Predictions of a model fitted to DFT for real and hypothetical materials (not simulated directly)

ML-r2SCAN predicts that the β-Ga2O3(100)–Mg2Cu interface has an interface energy of -3.53 J/m². ML-r2SCAN gives monoclinic Ni2Pt8Au(010) [C2/m] a surface energy of 1.85 J/m². ML-r2SCAN predicts that amorphous SiO2/HfO2 with a mixed-oxide dipole layer (75% Ca, 25% Ti) (remark: a learned potential made the glass; this method failed a lab check; the HfO2 is largely crystalline) has a threshold shift of -0.660 V. ML-r2SCAN predicts that amorphous Ca40Zr33Ti27 (remark: a learned potential made the glass; the modulus is about 15% above a fully relaxed glass's) has a Young's modulus of 31.9 GPa. ML-r2SCAN gives a neutral oxygen-site vacancy (V_{O}) in trigonal K4Th5O12 [P-3m1] (oxygen-rich environment) a defect formation energy of 6.54 eV. ML-HSE06 + spin-orbit coupling gives the In0.1875Ga0.8125As0.5625P0.4375/In0.25Ga0.75As0.125P0.875 heterojunction (substrate: GaP0.75Sb0.25(001)) (remark: this method failed a lab check) an electron barrier from the first layer into the second of 0.18 eV. ML-r2SCAN with hybrid band edges predicts that amorphous Hf0.9Zr0.1O1.71N0.19 on Ge (remark: a learned potential made the glass; this method failed a lab check) has an electron barrier of 2.32 eV. ML-HSE06 gives tetragonal InTeI [I41/a] a static permittivity of 8.5. ML-r2SCAN+rVV10 gives monoclinic Sr15Y7Cd14Bi29Sb [C2/m] a predicted band gap of 0.00 eV. ML-r2SCAN predicts that orthorhombic K2SO4 [Fddd] (remark: without LO-TO splitting) has a top optical phonon of 1126 cm⁻¹. ML-r2SCAN predicts that orthorhombic BaLaSiN3(111) [Cmce] has an ionization potential of 2.45 eV. ML-r2SCAN predicts that trigonal Cd3In3NbSi2O14 [P321] (remark: without LO-TO splitting) has a top optical phonon of 977 cm⁻¹. ML-r2SCAN predicts that tetragonal Ir2MnGa [I4/mmm] has a plasma frequency of 3.50 eV. ML-r2SCAN gives triclinic Fe4Ge(01-1) [P-1] a work function of 4.53 eV. ML-HSE06 predicts that rhombohedral Tl4CaI6 [R-3c] has a predicted band gap of 3.37 eV. ML-r2SCAN with hybrid band edges predicts that amorphous Ta0.7Nd0.3O2.2 on GaN (remark: a learned potential made the glass; this method failed a lab check; 4f levels left out) has an electron barrier of 1.57 eV. ML-r2SCAN predicts that rhombohedral Cs2Te3RuO12 [R-3m] has a hole mass of 6.3 m_e. ML-r2SCAN with HSE06's shift gives amorphous In22Sn10Se68 (remark: a learned potential made the glass; this method failed a lab check) a predicted Tauc gap of 1.13 eV. ML-r2SCAN+U predicts that orthorhombic TbGdBi2O6 [Pnma] has a hole mass of 1.73 m_e. ML-r2SCAN+rVV10 with HSE06 band edges gives Ti(0001) bonded to polar orthorhombic hafnia-type ZrO2(210) an electron barrier of 1.04 eV. ML-HSE06 predicts that K2SrInH8RuAu [P1] has a predicted band gap of 2.48 eV. ML-HSE06 predicts that Pu3P4 [Cmcm] has a predicted band gap of 0.00 eV. ML-r2SCAN predicts that hexagonal Na4Co3H12IrPd4 [P63/mmc] has an energy of formation of -0.13 eV per atom. ML-r2SCAN predicts that the diamond(110)–Mg2Cu interface has an interface energy of 3.87 J/m².